About these data: all values are estimated by a machine-learned model of the named method and are neither calculated nor measured. Some random noise has been added.

For the bulk-to-interface segregation energy for B on a host lattice site at the Si(110) face beneath a layer of Y$_{2}$Au (remark: an idealized interface), the ML-predicted r2SCAN meta-GGA value is -1.01 eV.
Entry for the Ru–Ag complex (RuGe–AgSi) in zinc-blende Si<sub>0.5</sub>Ge<sub>0.5</sub> (modeled as an ordered alloy): ML-predicted HSE06 hybrid DFT E<sub>bind</sub> (positive if bound) for neutral defects = about 0.4 eV.
For a copper–palladium defect pair (Cu_Si–Pd_Si) in zinc-blende Si₀.₅Ge₀.₅ (ordered alloy phase), ML-predicted HSE06 hybrid DFT gives the complex binding energy (energy released on pairing) for neutral pair from neutral constituents as about 0.1 eV.
In this work, the dopant segregation energy (best interface site relative to the semiconductor interior, negative if the interface is preferred) for a single Ti interstitial at the interface of TaGe$_{2}$ (CrSi2 type) on Si(110) (remark: an idealized interface) at the ML-predicted r2SCAN meta-GGA level is -2.1 eV.
Using ML-predicted r²SCAN+rVV10, we find that the relaxed separation work for the Rh(111)/PtCoO$_{2}$(11$\bar{2}$0) stack with C at a dose of 2.6e14 cm^-2 between the layers (remark: this method has passed no lab check, and failed one on pairs that react) is about 2.8 J m-2.
The value we adopt for the ML-predicted HSE06 hybrid DFT attachment energy (one extra neutral interstitial joining a neutral cluster, positive if bound) of the In3V cluster in diamond-cubic germanium (No. 227) after capturing interstitial Ag is 1.9 eV.
If ML-predicted r2SCAN meta-GGA is used for the TiN(001)-on-PtSi(011) interface carrying S impurities at 2.6e14 cm⁻² (remark: not checked against measurements), the resulting work of adhesion (energy per area to part the interface into relaxed surfaces, leaving the impurity where the energy is lower) is 0.3 J m-2.
